NaMg3GaW5O20 (space group P-1, No. 2)
functional: ML-r²SCAN
distance to the next conduction band: 0.0 eV

KSbF4 (space group Pbam)
functional: ML-r²SCAN
distance to the next conduction band: 0.0 eV

K2Se4S (space group P-1, No. 2)
functional: ML-r2SCAN+rVV10
distance to the next conduction band: 0.4 eV

CaK2Br4 (space group C2/m, No. 12)
functional: ML-r2SCAN+rVV10
distance to the next conduction band: 0.8 eV

C12H11N5O6Se (space group P-1, No. 2)
functional: ML-r2SCAN+rVV10
distance to the next conduction band: 0.1 eV

Rb3NbO (space group Pm-3m, No. 221)
functional: ML-r2SCAN+rVV10
distance to the next conduction band: 0.6 eV

Tl3BiSc2Se6 (space group C2/m)
functional: ML-r2SCAN+rVV10
distance to the next conduction band: 0.5 eV

GeRhO3F (space group P21/c, No. 14)
functional: ML-r2SCAN+rVV10
distance to the next conduction band: 0.1 eV

Ag2GeMoSe2S2 (space group C2, No. 5)
functional: ML-r²SCAN
distance to the next conduction band: 0.6 eV

Th2(LaO4)(PO4) (space group P21/c)
functional: ML-r²SCAN
distance to the next conduction band: 0.0 eV

KCoO2 (space group P63/mmc)
functional: ML-r2SCAN+U
distance to the next conduction band: 0.1 eV

AgMg2GaS4 (space group I-42m, No. 121)
functional: ML-r²SCAN
distance to the next conduction band: 1.0 eV

Na32SnPtC19O14 (space group C2/c)
functional: ML-r2SCAN+rVV10
distance to the next conduction band: 0.1 eV

(C12H14In2)Br2 (space group P-1)
functional: ML-r2SCAN+rVV10
distance to the next conduction band: 0.2 eV

CsTl2F3 (space group Pmc21, No. 26)
functional: ML-r2SCAN+rVV10
distance to the next conduction band: 0.2 eV

Na3NiH7 (space group P42/mnm, No. 136)
functional: ML-r²SCAN
distance to the next conduction band: 0.4 eV

KLiSi18GeSe4S2 (space group C2/m)
functional: ML-r2SCAN+rVV10
distance to the next conduction band: 0.2 eV

S7H4Ni2N6 (space group P212121)
functional: ML-r2SCAN+rVV10
distance to the next conduction band: 0.0 eV

K2Tl3S6 (space group C2/c)
functional: ML-r²SCAN
distance to the next conduction band: 0.2 eV

MgCdSi2As4 (space group I-4, No. 82)
functional: ML-r²SCAN
distance to the next conduction band: 0.2 eV

Sr2BiSbO6 (space group C2/m, No. 12)
functional: ML-r²SCAN
distance to the next conduction band: 2.0 eV

K3BeCd2As3 (space group P-1, No. 2)
functional: ML-r2SCAN+rVV10
distance to the next conduction band: 0.6 eV

ZnYGaTe3Se (space group P1, No. 1)
functional: ML-r2SCAN+rVV10
distance to the next conduction band: 0.6 eV

ZrCu2H2S4Br2 (space group I-4)
functional: ML-r2SCAN+rVV10
distance to the next conduction band: 0.2 eV

Ca3TeO6 (space group R-3, No. 148)
functional: ML-r²SCAN
distance to the next conduction band: 1.2 eV

BiAgW2O8 (space group P2/c, No. 13)
functional: ML-r²SCAN
distance to the next conduction band: 0.1 eV

Sr3Ga3SbSi2O14 (space group P321)
functional: ML-r²SCAN
distance to the next conduction band: 2.3 eV

CuAl3S2Se2 (space group P-4m2, No. 115)
functional: ML-r²SCAN
distance to the next conduction band: 0.2 eV

V2O5 (space group Pmmn, No. 59)
functional: ML-r²SCAN
distance to the next conduction band: 0.0 eV

Ba2SrZnCu4Te6 (space group P-1)
functional: ML-r2SCAN+rVV10
distance to the next conduction band: 0.3 eV

SnH2PbCl4F4 (space group R-3, No. 148)
functional: ML-r2SCAN+rVV10
distance to the next conduction band: 1.3 eV

Ca3NiW4O16 (space group P21/c, No. 14)
functional: ML-r²SCAN
distance to the next conduction band: 0.0 eV